Machine-learning estimates, not calculations

compound & theory & remark & ideal work of separation [J m⁻²] \\
\hline
cubic ZrIr$_3$(111)/monoclinic NbTe$_2$(10$\bar{1}$) junction & ML-estimated r2SCAN+rVV10 & - & 1.8 \\
hexagonal NiSb(10$\bar{1}$1)/β-Ag$_2$MoO$_4$(110) junction & ML-estimated r2SCAN+rVV10 & this method failed a lab check: work of separation & 1.4 \\
cubic Ca$_3$SnO(110)/cubic PbTe(110) junction & ML-estimated r2SCAN+rVV10 & - & 1.2 \\
delafossite PtCoO$_2$(0001)/rhombohedral RbSmS$_2$(10$\bar{1}$1) junction & ML-estimated r2SCAN+rVV10 & this method failed a lab check: work of separation & 2 \\
hexagonal HfB$_2$(11$\bar{2}$0)/A15 Nb$_3$Au(100) junction & ML-estimated r2SCAN+rVV10 & - & 5 \\
tetragonal CuAu(001)/tetragonal TiGa$_3$(112) junction & ML-estimated r2SCAN+rVV10 & - & 2.9 \\
film of Zr(0001) on KBr(001) & ML-estimated r2SCAN+rVV10 & this method failed a lab check: a work of adhesion's change between two substrates & 0.7 \\
tetragonal TiAl(001)/trigonal Zr$_5$Te$_6$(10$\bar{1}$1) junction & ML-estimated r2SCAN+rVV10 & - & 2.2 \\
tetragonal Nb$_4$O$_5$(101)/orthorhombic Pd$_3$Te$_2$(110) junction & ML-estimated r2SCAN+rVV10 & - & 2 \\
L12 HfIr$_3$(110)/tetragonal Pd$_4$Se(100) junction & ML-estimated r2SCAN+rVV10 & - & 4.5 \\
hexagonal Pt$_2$B(0001)/orthorhombic KO(111) junction & ML-estimated r2SCAN+rVV10 & this method failed a lab check: work of separation & 0.7 \\
brownmillerite-type Ca$_2$Al$_2$O$_5$(010)/antifluorite Na$_2$Te(110) junction & ML-estimated r2SCAN+rVV10 & - & 1.1 \\